Estimated by a model fitted to DFT

Calculations on iron platinum (101) on indium monotelluride (100) with ML-predicted r2SCAN+rVV10 yield a work per unit area to separate the interface into two free surfaces of 1.41 J/m².
Calculations on I4/mcm Hf2Si(101) on Pmmn TaNi3(001) with ML-predicted r2SCAN+rVV10 yield a work per unit area to separate the interface into two free surfaces of 4.41 J/m².
Calculations on Ti2AlN(0001) on scandium dodecaboride (111) with ML-predicted r2SCAN+rVV10 yield a work per unit area to separate the interface into two free surfaces of 8.52 J/m².
With ML-predicted r2SCAN+rVV10, we obtain for tetragonal molybdenum dioxide (100) on silver gallium sulfide (110) (remark: this method failed a lab check: work of separation) a work per unit area to separate the interface into two free surfaces of 0.92 J/m².
With ML-predicted r2SCAN+rVV10, we obtain for magnesium(0001) on tin selenide (100) [Pnma] (remark: this method failed a lab check: work of separation) a work per unit area to separate the interface into two free surfaces of 0.52 J/m².
With ML-predicted r2SCAN+rVV10, we obtain for lead(100) on palladium monotelluride (10-10) a work per unit area to separate the interface into two free surfaces of 0.88 J/m².
Calculations on lithium oxide (111) on Ag2GeS3(010) with ML-predicted r2SCAN+rVV10 yield a work per unit area to separate the interface into two free surfaces of 0.73 J/m².
Calculations on copper cadmium germanium selenide (103) on ruthenium diphosphide (010) with ML-predicted r2SCAN+rVV10 yield a work per unit area to separate the interface into two free surfaces of 1.03 J/m².